Machine-learning estimates, not calculations

Compound & Theory & Remark & Result \\
\hline
rhombohedral NaHF2(01-12) with a HfO2(100) [Pca2_1] overlayer & estimated r2SCAN+rVV10 & - & ideal work of separation (W_sep) 0.94 J m-2 \\
Fm-3m KBr(100) on R-3m CdCl2(0001) & estimated r2SCAN+rVV10 & - & ideal work of separation (W_sep) 0.17 J m-2 \\
hexagonal WN(0001) with a cubic NbRh3(100) overlayer & estimated r2SCAN+rVV10 & - & ideal work of separation (W_sep) 5.97 J m-2 \\
cubic AgI(100) with a tetragonal Ni3P(110) overlayer & estimated r2SCAN+rVV10 & this method failed a lab check: work of separation & ideal work of separation (W_sep) 0.89 J m-2 \\
hexagonal BN(0001) with a rhombohedral Sb2Te3(0001) overlayer & estimated r2SCAN+rVV10 & - & ideal work of separation (W_sep) 0.27 J m-2 \\
Im-3m V(110) on C2/c Ta6S(100) & estimated r2SCAN+rVV10 & - & ideal work of separation (W_sep) 4.27 J m-2 \\
tetragonal SnO(001) with a cubic ScRh3(100) overlayer & estimated r2SCAN+rVV10 & this method failed a lab check: work of separation & ideal work of separation (W_sep) 2.43 J m-2 \\
Pt(001)/V-ended cubic perovskite-type SrVO3(001) & estimated r2SCAN+rVV10 & this method has passed no lab check, and failed one on pairs that react & separation work 1.67 J m-2 \\
I-4 Ni3P(100) on Im-3m W(100) & estimated r2SCAN+rVV10 & - & ideal work of separation (W_sep) 5.55 J m-2 \\
cubic Mg2GeO4(110) with a cubic Fe3O4(110) overlayer & estimated r2SCAN+rVV10 & this method failed a lab check: work of separation & ideal work of separation (W_sep) 2.77 J m-2 \\
Pnnm PtGe2(010) on Pm-3m LaPd3(100) & estimated r2SCAN+rVV10 & - & ideal work of separation (W_sep) 3.04 J m-2 \\
Pm-3m ScAl3(110) on Pnma Sb2Se3(101) & estimated r2SCAN+rVV10 & this method failed a lab check: work of separation & ideal work of separation (W_sep) 1.67 J m-2 \\
Pm-3m ThRh3(111) on R-3m B13C2(01-12) & estimated r2SCAN+rVV10 & - & ideal work of separation (W_sep) 4.43 J m-2 \\
P63/mmc Os(10-11) on P-4m2 AlInP2(112) [zincblende (110)] & estimated r2SCAN+rVV10 & this method failed a lab check: work of separation & ideal work of separation (W_sep) 3.39 J m-2 \\
hexagonal PbI2(0001) [4H polytype] with an orthorhombic Cu3Sn(100) overlayer & estimated r2SCAN+rVV10 & this method failed a lab check: work of separation & ideal work of separation (W_sep) 0.25 J m-2 \\
trigonal SrZn2As2(0001) with a cubic SnF3(111) overlayer & estimated r2SCAN+rVV10 & - & ideal work of separation (W_sep) 0.54 J m-2 \\